# Values estimated by a neural network for known or invented materials

Crystal; Space group; Case; Method; Remark; Result
Rb₂Si₃O₇; R3̄m, No. 166; -; ML-DFT (r2SCAN); -; hole mass 2.83 m_e
Co₇Bi(111) surface; Fm3̄m, No. 225; -; ML-DFT (r2SCAN); -; E_ads(O) from r2SCAN -0.15 eV
C20H14CuO10; P-1; -; ML-r2SCAN+rVV10; -; B_0 21.3 GPa
vanadium(110)/tungsten disilicide (110); -; -; ML-r2SCAN+rVV10; this method failed a lab check; interfacial work of separation 5.14 J/m^2
junction between Ge₀.₈₇₅Si₀.₁₂₅ and Ge₀.₃₁₂₅Si₀.₆₈₇₅ on Ge₀.₉₀₆₂₅Sn₀.₀₉₃₇₅(001); -; -; ML-HSE06 + SOC; this method failed a lab check; conduction band step from Si₀.₁₂₅Ge₀.₈₇₅ to Si₀.₆₈₇₅Ge₀.₃₁₂₅ -0.50 eV
Zn₅Pd₆Si; Immm, No. 71; -; ML-DFT (r2SCAN); -; plasma energy 6.39 eV
GaNbLi₃SbO₁₁; P1̄, No. 2; -; ML-hybrid DFT (HSE06); -; predicted energy band gap 3.98 eV
ordered Ba₀.₅Ca₀.₅O; Pnma, No. 62; chlorine at the oxygen position (Cl_O), in the growth that favours it most; ML-r2SCAN with HSE06 band edges; further charges may be stable; formation energy ΔE_f with the Fermi level at the center of the bandgap 0.45 eV
amorphous Ta0.8Sr0.2O2.2 on SiGe3; -; -; ML-r2SCAN with hybrid band edges; "a learned potential made the glass; this method failed a lab check"; conduction band step from SiGe₃ to Ta₀.₈Sr₀.₂O₂.₂ 1.52 eV
Zn(OH)2·H2O; Pmc21; (010) surface, from the bulk band edges; ML-r2SCAN+rVV10; -; ionisation energy 6.40 eV
tantalum(110)/1L-MoTe₂ junction; -; -; ML-r2SCAN+rVV10; -; unrelaxed separation energy per unit area 1.57 J/m^2
junction between Ga₀.₆₈₇₅Al₀.₃₁₂₅N and Mg₀.₃₁₂₅Cd₀.₂₅Zn₀.₄₃₇₅O on ZnO(0001); -; -; ML-HSE06 + SOC; this method failed a lab check; valence band step from Mg₀.₃₁₂₅Cd₀.₂₅Zn₀.₄₃₇₅O to Al₀.₃₁₂₅Ga₀.₆₈₇₅N 0.03 eV
distrontium iridium tetroxide (Sr₂IrO₄); C2/c, No. 15; -; ML-DFT (r2SCAN); -; B_0 117 GPa
BiMg₄CsSb₂; P4/mmm, No. 123; -; ML-DFT (r2SCAN); -; low-frequency dielectric constant 14.1
NiSi₂Sb(101̄) surface; P2₁/m, No. 11; -; ML-r2SCAN+rVV10; -; E_surf 0.86 J/m^2
barium iodate (Ba(IO₃)₂); P3̄, No. 147; -; ML-hybrid DFT (HSE06); -; electronic part of the relative permittivity (ε_el) 3.26
zinc silicon phosphide (ZnSiP₂); I4̄2d, No. 122; -; ML-r2SCAN, quasi-harmonic to first order; -; α_V/3 at 300 K (r2SCAN) 5.3 10⁻⁶/K
amorphous Al57Si33La10 oxynitride with 8% N; -; -; ML-r2SCAN+rVV10; a learned potential made the glass; density 3.32 g/cm³
ZrTe in bilayer form; -; -; ML-r2SCAN+rVV10; this method failed a lab check; work of adhesion 0.493 J/m^2
Y in Au at 400 K; -; -; ML-DFT (r2SCAN); -; Gibbs energy of GB segregation -0.51 eV
scandium trialuminide contact to silicon(111); -; -; ML-r2SCAN with HSE06 band edges; this method failed a lab check; barrier height Φ_Bn 0.36 eV
Ca2Ni3Ge3Rh4; P-42m; -; ML-r2SCAN+rVV10; -; formation energy from the elements -0.55 eV/atom
SrNaP; Pnma, No. 62; -; ML-r2SCAN, quasi-harmonic to first order; -; α_V/3 at 300 K (r2SCAN) 18.0 10⁻⁶/K
amorphous 63Al₂O₃–31.9HfO₂–5Y₂O₃ (mol%); -; -; ML-r2SCAN+rVV10; a learned potential made the glass; formation energy -3.37 eV/atom
Al₈ErSi₅Ge₆; Cmcm, No. 63; -; ML-DFT (r2SCAN); -; formation energy from the elements -0.07 eV/atom
AgAlNa₄F₈; Immm, No. 71; sulfur at the fluorine position (S_F); ML-r2SCAN with HSE06 band edges; further charges may be stable; trap level E_t − E_v (0/−) 2.36 eV
Nb₂CS₂/1L-MoTe₂ junction; -; -; ML-r2SCAN+rVV10 with HSE06 band edges; this method failed a lab check; barrier height Φ_Bn 1.39 eV
a-Si₂₈As₁₆P₁₄Te₄₂; -; -; ML-r2SCAN+rVV10; a learned potential made the glass; density 4.29 g/cm³
barium zirconate (110) deposited on thorium dioxide (110); -; -; ML-r2SCAN+rVV10; this method failed a lab check; interfacial work of separation 1.59 J/m^2
Cu₁₂VNbTi₂S₁₆(111̄) surface; P1, No. 1; -; ML-DFT (PBEsol); -; E_surf 0.44 J/m^2
AlInN₂(010) [wurtzite (10-10)]/lithium bromide (100) junction; -; -; ML-r2SCAN+rVV10 with HSE06 band edges; -; valence band step from LiBr to AlInN₂ 1.01 eV
Ni2NF; Fd-3m; interstitial N; ML-r2SCAN with HSE06 band edges; further charges may be stable; trap level E_t − E_v (0/−) 1.60 eV